Estimates from a network trained on simulations for known or invented materials (not calculations):

amorphous Si59Mo32B9 oxide | ML-r²SCAN+rVV10 (remark: a learned potential made the glass) | Young's modulus: 48.1 GPa
glassy zirconium barium magnesium oxide (Zr0.68Ba0.21Mg0.11O1.68) | ML-r²SCAN+rVV10 (remark: a learned potential made the glass) | Young's modulus: 100 GPa
glassy Si-Ni (7 at.% Ni, balance Si, density 2.202 g/cm³) | ML-r²SCAN+rVV10 (remark: a learned potential made the glass) | Young's modulus: 109 GPa
amorphous Ta18Se82 | ML-r²SCAN+rVV10 (remark: a learned potential made the glass) | Young's modulus: 20.0 GPa
glassy tin gallium aluminum oxide (Sn0.63Ga0.23Al0.14O1.815) | ML-r²SCAN+rVV10 (remark: a learned potential made the glass) | Young's modulus: 135 GPa
glassy zinc lutetium aluminum oxide (Zn0.71Lu0.16Al0.13O1.145) | ML-r²SCAN+rVV10 (remark: a learned potential made the glass) | Young's modulus: 96 GPa
melt-quenched amorphous Mg-Ni-Al (26 at.% Ni and 24 at.% Al, balance Mg) | ML-r2SCAN (remark: a learned potential made the glass; the modulus is about 15% above a fully relaxed glass's) | Young's modulus: 71 GPa
melt-quenched amorphous Ti-B-Si-P (14 at.% B, 10 at.% Si and 7 at.% P, balance Ti) | ML-r2SCAN (remark: a learned potential made the glass; the modulus is about 15% above a fully relaxed glass's) | Young's modulus: 149 GPa
glassy SiC0.111 (density 2.312 g/cm³) | ML-r²SCAN+rVV10 (remark: a learned potential made the glass) | Young's modulus: 124 GPa
amorphous Fe66P15Hf19 | ML-r2SCAN (remark: a learned potential made the glass; the modulus is about 15% above a fully relaxed glass's) | Young's modulus: 139 GPa
glassy Zr-Bi-O (cation ratio Zr:Bi = 90:10) | ML-r²SCAN+rVV10 (remark: a learned potential made the glass) | Young's modulus: 130 GPa
glassy In-S-Sb (30 at.% S and 12 at.% Sb, balance In) | ML-r²SCAN+rVV10 (remark: a learned potential made the glass) | Young's modulus: 40.1 GPa
glassy Hf25.3Si8La2.9O49.8N14 | ML-r²SCAN+rVV10 (remark: a learned potential made the glass) | Young's modulus: 134 GPa
glassy As-La-Ta (37 at.% La and 21 at.% Ta, balance As) | ML-r²SCAN+rVV10 (remark: a learned potential made the glass) | Young's modulus: 65 GPa
glassy silicon germanium aluminum oxide (Si0.57Ge0.23Al0.2O1.9) | ML-r²SCAN+rVV10 (remark: a learned potential made the glass) | Young's modulus: 65 GPa
glassy phosphorus yttrium aluminum oxide (P0.54Y0.3Al0.16O2.04) | ML-r²SCAN+rVV10 (remark: a learned potential made the glass) | Young's modulus: 71 GPa
glassy Si:H (32 at.% H) | ML-r2SCAN (remark: a learned potential made the glass; the modulus is about 15% above a fully relaxed glass's) | Young's modulus: 65 GPa
melt-quenched amorphous Al-Ge-Mn (18 at.% Ge and 5 at.% Mn, balance Al) | ML-r²SCAN+rVV10 (remark: a learned potential made the glass) | Young's modulus: 88 GPa
glassy Te-S-Ge (38 at.% S and 14 at.% Ge, balance Te) | ML-r²SCAN+rVV10 (remark: a learned potential made the glass) | Young's modulus: 17.6 GPa
glassy As-Te-Sb (23 at.% Te and 20 at.% Sb, balance As) | ML-r²SCAN+rVV10 (remark: a learned potential made the glass) | Young's modulus: 26.8 GPa
glassy S-Se-Ge (27 at.% Se and 25 at.% Ge, balance S) | ML-r²SCAN+rVV10 (remark: a learned potential made the glass) | Young's modulus: 12.4 GPa
glassy zirconium hafnium aluminum oxide (Zr0.42Hf0.39Al0.19O1.905) | ML-r²SCAN+rVV10 (remark: a learned potential made the glass) | Young's modulus: 145 GPa
amorphous Ta43Zr25Ti24Ge8 oxide | ML-r²SCAN+rVV10 (remark: a learned potential made the glass) | Young's modulus: 104 GPa
glassy Ba-As-Te (32 at.% As and 26 at.% Te, balance Ba) | ML-r²SCAN+rVV10 (remark: a learned potential made the glass) | Young's modulus: 29.5 GPa
amorphous 80TiO2-13SiO2-7ZrO2 (mol%) | ML-r²SCAN+rVV10 (remark: a learned potential made the glass) | Young's modulus: 114 GPa
glassy silicon tin tungsten magnesium oxide (Si0.4Sn0.27W0.22Mg0.11O2.11) | ML-r²SCAN+rVV10 (remark: a learned potential made the glass) | Young's modulus: 66 GPa
melt-quenched amorphous Co-B-Ni (23 at.% B and 18 at.% Ni, balance Co) | ML-r2SCAN (remark: a learned potential made the glass; the modulus is about 15% above a fully relaxed glass's) | Young's modulus: 173 GPa
glassy silicon phosphorus boron oxide (Si0.74P0.16B0.1O2.03) | ML-r²SCAN+rVV10 (remark: a learned potential made the glass) | Young's modulus: 57 GPa
glassy Si30.8Sr6.8O50.6N11.9 | ML-r²SCAN+rVV10 (remark: a learned potential made the glass) | Young's modulus: 83 GPa
amorphous Ge19Mg9As4Te68 | ML-r²SCAN+rVV10 (remark: a learned potential made the glass) | Young's modulus: 22.4 GPa
glassy Ge-Se-Te-S (39 at.% Se, 5 at.% Te and 3 at.% S, balance Ge) | ML-r²SCAN+rVV10 (remark: a learned potential made the glass) | Young's modulus: 33.2 GPa
glassy SiC0.328N0.311 (density 3.220 g/cm³) | ML-r²SCAN+rVV10 (remark: a learned potential made the glass) | Young's modulus: 269 GPa